Crystal; Symmetry; System; Functional; Remark; Result
Ba2Ce4Tl3V7O24; P1; -; ML-r2SCAN+U; -; effective hole mass 14.1 m0
C₅H₄CuN₃O; Pnma; -; ML-r2SCAN+rVV10; -; E_f -0.02 eV/atom
C₄₉-TiSi₂–O-terminated diamond(111) interface; -; -; ML-r²SCAN; -; interfacial energy γ -5.16 J/m²
CdZn4Te4S; P63/mcm; (11-20) surface, from the bulk band edges; ML-HSE06; -; ionization potential (IP) 5.61 eV
Cu₂CdGeTe₂S₂; C2; missing copper atom; ML-r2SCAN with HSE06 band edges; further charges may be stable; ε(0/-) − E_v 0.03 eV
CUBICON-type Na₃VP₃O₉N; -; -; ML-r2SCAN+U; -; estimated band gap 1.75 eV
amorphous Si64Al12Ca12B12 oxynitride with 28% N; -; -; ML-r2SCAN with HSE06's shift; "a learned potential made the glass; this method failed a lab check"; estimated E_g (Tauc) 5.58 eV
Be₂BAsSeS; P3m1; -; ML-r²SCAN; -; bulk modulus B_0 100 GPa
Pnma CaSc2O4(100) on Fm-3m Rb2SnCl6(111); -; -; ML-r2SCAN+rVV10 with HSE06 band edges; -; VBO (CaSc₂O₄ relative to Rb₂SnCl₆) 2.32 eV
Ti7Al2GaCu6; P-6m2; -; ML-r²SCAN; -; mean linear CTE at 300 K 11.0 ×10⁻⁶ K⁻¹
PtGe–ZnO(101̄0) interface; -; -; ML-r2SCAN with HSE06 band edges; this method failed a lab check; Φ_Bn 0.07 eV
Zr₄Co₄Ge₇; I4/mmm; -; ML-r²SCAN; -; rigidity modulus 103 GPa
ZrPd₃–ZnS(110) interface; -; -; ML-r2SCAN with HSE06 band edges; this method failed a lab check; Φ_Bn 1.33 eV
CoSi(110)/Au(111) interface; -; -; ML-r2SCAN+rVV10; this method failed a lab check; ideal work of separation (W_sep) 2.36 J/m²
amorphous Nb₁₉Te₆₁Se₂₀ (at.%); -; -; ML-r2SCAN+rVV10; a learned potential made the glass; mass density 5.37 g/cm^3
Ga₀.₃₇₅Al₀.₆₂₅As/Mg₀.₁₂₅Cd₀.₈₇₅Se heterostructure, strained to Zn₀.₁₈₇₅Mg₀.₈₁₂₅S (001); -; -; ML-HSE06+SOC; this method failed a lab check; VBO (Al₀.₆₂₅Ga₀.₃₇₅As relative to Cd₀.₈₇₅Mg₀.₁₂₅Se) 0.53 eV